Surrogate-model predictions

- 4H-SiC (P63mc), Mo on C's site next to Ti on Si's site: ML-HSE06 (remark: shallow levels aren't counted) ε(2+/+) − E_v 1.39 eV
- zinc-blende SiGe (F-43m), Ag on Si's site next to H on Ge's site, an ordered alloy: surrogate HSE06 (remark: shallow levels aren't counted) E_c − ε(−/2−) 0.39 eV
- monoclinic HfO2, complex formed by rhenium on the hafnium site and an interstitial nitrogen atom (Re_Hf–N_i): estimated HSE06 (remark: shallow levels aren't counted) ε(3−/4−) − E_v 5.5 eV
- BeO (P63mc), Cr migration by the interstitial mechanism, wurtzite, charge +2: ML-r²SCAN migration barrier 1.96 eV
- AlN, vacancy-assisted diffusion of substitutional potassium on aluminum sites, charge state -5: ML-r²SCAN migration barrier 2.72 eV
- Si, complex formed by an interstitial nickel atom and an interstitial vanadium atom: ML-predicted HSE06 complex binding energy ((Ni_i-vanadium_i)[+] formed from Ni_i[0] + vanadium_i[+], positive if bound) 0.33 eV
- cubic Sc2O3, complex formed by fluorine on the oxygen site and yttrium on the scandium site (F_O–Y_Sc): surrogate HSE06 (remark: shallow levels aren't counted) ε(0/−) − E_v 5.2 eV
- orthorhombic YF3, vacancy-assisted diffusion of substitutional nitrogen on fluorine sites, charge state +1: ML-HSE06 migration barrier 0.86 eV
- rhombohedral LaAlO3, Cr_i diffusion, charge state +6: ML-estimated r²SCAN migration barrier 2.81 eV
- MgO, complex formed by zirconium on the magnesium site and an interstitial cobalt atom (Zr_Mg–Co_i): estimated HSE06 (remark: shallow levels aren't counted) ε(2+/+) − E_v 4.59 eV
- zinc-blende ZnSe (F-43m), Li on Zn's site next to Na on Zn's site: surrogate HSE06 complex binding energy (neutral pair from neutral constituents, positive if bound) -0.05 eV
- zinc-blende BAs, Se_i diffusion, charge state 0: ML-estimated r²SCAN migration barrier 1.7 eV
- monoclinic InGaZnO4 (P2/m), complex formed by boron on the gallium site and hafnium on the gallium site (B_Ga–Hf_Ga), alloy with ordered site occupancy: ML-estimated HSE06 complex binding energy ((B_Ga-Hf_Ga)[+] formed from B_Ga[0] + Hf_Ga[+], positive if bound) 0.26 eV
- m-ZrO2, complex formed by sodium on the zirconium site and an interstitial copper atom (Na_Zr–Cu_i): estimated HSE06 (remark: shallow levels aren't counted) ε(−/2−) − E_v 3.17 eV
- low quartz (SiO2), complex formed by gallium on the silicon site and an interstitial hydrogen atom (Ga_Si–H_i): estimated HSE06 complex binding energy ((Ga_Si-H_i)[+] formed from Ga_Si[0] + H_i[+], positive if bound) 0.66 eV
- anatase TiO2, Zr_i diffusion, charge state +2: ML-r²SCAN migration barrier 1.31 eV
- β-Ga2O3 (C2/m), C on O's site next to interstitial N: ML-HSE06 complex binding energy (neutral pair from neutral constituents, positive if bound) 1.67 eV
- α-CaF2, complex formed by carbon on the calcium site and gallium on the calcium site (C_Ca–Ga_Ca): ML-HSE06 (remark: shallow levels aren't counted) ε(3+/+) − E_v 4.73 eV
- α-Al2O3, complex formed by indium on the aluminum site and potassium on the aluminum site (In_Al–K_Al): ML-estimated HSE06 (remark: shallow levels aren't counted) ε(2+/+) − E_v 0.4 eV
- cubic yttrium(III) oxide (Ia-3), pair made of yttrium-site manganese and interstitial copper: ML-predicted HSE06 (remark: shallow levels aren't counted) E_c − ε(+/0) 3 eV
- AlAs, complex formed by indium on the aluminum site and an interstitial beryllium atom (In_Al–Be_i): estimated HSE06 complex binding energy (neutral pair from neutral constituents, positive if bound) 0.15 eV
- wurtzite GaN (P63mc), Mg on Ga's site next to interstitial O: surrogate HSE06 complex binding energy ((Mg_Ga-O_i)[−] formed from Mg_Ga[−] + O_i[0], positive if bound) 0.42 eV
- GaAs, complex formed by an arsenic vacancy and an interstitial nickel atom (V_As–Ni_i): estimated HSE06 complex binding energy ((V_As-Ni_i)[−] formed from V_As[−] + Ni_i[0], positive if bound) 1.08 eV
- h-BN (P63/mmc), Al on B's site next to Ga on N's site: ML-estimated HSE06 complex binding energy ((Al_B-Ga_N)[+] formed from Al_B[0] + Ga_N[+], positive if bound) 1.66 eV
- ceria (CeO2) (Fm-3m), complex formed by aluminum on the cerium site and arsenic on the oxygen site (Al_Ce–As_O): estimated HSE06 complex binding energy ((Al_Ce-As_O)[4+] formed from Al_Ce[−] + As_O[5+], positive if bound) 3.02 eV
- 2H-MoS2 (P63/mmc), Zr on Mo's site next to interstitial Fe: ML-estimated HSE06 complex binding energy (E_F = E_v + E_g/2, positive if bound) 1.5 eV
- bixbyite In2O3 (Ia-3), complex formed by gallium on the indium site and an interstitial carbon atom (Ga_In–C_i): estimated HSE06 complex binding energy ((Ga_In-C_i)[4+] formed from Ga_In[0] + C_i[4+], positive if bound) 1 eV
- orthorhombic Si2N2O, vacancy-assisted diffusion of substitutional carbon on nitrogen sites, charge state -2: surrogate r²SCAN migration barrier 4.49 eV
- HfZrO4 (Pc), Be on Zr's site next to Ta on Hf's site, an ordered alloy: ML-estimated HSE06 complex binding energy (E_F = E_v + E_g/2, positive if bound) 0.63 eV
- alpha-quartz GeO2, complex formed by a germanium vacancy and an interstitial manganese atom (V_Ge–Mn_i): ML-HSE06 complex binding energy ((V_Ge-Mn_i)[+] formed from V_Ge[0] + Mn_i[+], positive if bound) 4.54 eV
- Y3Al5O12 (Ia-3d), B migration by the interstitial mechanism, garnet, charge -1: surrogate r²SCAN migration barrier 1.37 eV
- GaP, complex formed by sulfur on the phosphorus site and selenium on the phosphorus site (S_P–Se_P): ML-estimated HSE06 complex binding energy (n-type limit, E_F = E_c, positive if bound) -0.23 eV